Within ML-r2SCAN+rVV10 with HSE06 band edges, NiSi2(111)/1L-h-BN (remark: this method failed a lab check) is found to have an n-type Schottky barrier of 3.2 eV.
Ba4InOTe (Cmcm) was studied in ML-hybrid DFT (HSE06), where its estimated band gap equals 0.0 eV.
amorphous Zr58Bi42 oxide was studied in ML-r2SCAN+rVV10 (remark: a learned potential made the glass), where its density equals 6.9 g/cc.
Within ML-HSE06 + SOC, InSb0.1875As0.8125/Ga0.4375Al0.5625Sb on InP(001) (remark: this method failed a lab check) is found to have a valence-band edge of InAs0.8125Sb0.1875 above that of Al0.5625Ga0.4375Sb of -0.2 eV.
Within an ML model of the study of adsorption in HSE06+D4 (starting from r2SCAN+rVV10's structures), the (102) facet of ZnBeO2 (I-42d) is found to have a HSE06+D4 adsorption energy of hydrogen of 0.8 eV.
Within ML-hybrid DFT (HSE06), Ba4RhSbO8 (Cmmm) is found to have an estimated band gap of 2.5 eV.
DyCaZn2 (Fm-3m) was studied in ML-DFT (r2SCAN), where its plasma frequency equals 5.0 eV.
Within ML-r2SCAN+rVV10 on a learned potential's paths, interstitial Mo (Mo_i) diffusion in WMo2Te2S4 (P3m1) (path: the easiest) is found to have a diffusion barrier of 1.2 eV.
Within ML-r2SCAN+rVV10, the CeO2(110)–Al3Sc(111) interface (remark: this method failed a lab check) is found to have a work of separation (WoS) of 2.1 J/m².
Within ML-r2SCAN+rVV10 with HSE06 band edges, SrS(100) [Fm-3m] on Ca4Sb2O(001) [I4/mmm] is found to have a valence-band edge of SrS above that of Ca4Sb2O of -2.2 eV.
Within ML-DFT (r2SCAN), ZrTiCo (Imma) is found to have a shear modulus of elasticity of 55 GPa.
Within ML-evGW0, ZnGeSb2 (Pna2_1) is found to have an estimated band gap of 0.6 eV.
amorphous Al81Ti19 oxide was studied in ML-DFT (r2SCAN) (remark: a learned potential made the glass), where its low-frequency dielectric constant equals 11.
Within an ML model of a learned potential, amorphous Mg62As29Ta9 oxynitride with 34% N is found to have a density of 4.2 g/cc.
Within an ML model of a learned potential, amorphous Si44Y31Al18Sr7 oxide is found to have a density of 3.5 g/cc.
K0.5Ag0.5Nb0.5Sb0.5O3/K0.5Ag0.5Ta0.75Sb0.25O3 on SrTiO3(001) was studied in an ML model of a dielectric-dependent hybrid + SOC (remark: this method failed a lab check), where its conduction-band edge of K0.5Ag0.5Ta0.75Sb0.25O3 above that of K0.5Ag0.5Nb0.5Sb0.5O3 equals -0.3 eV.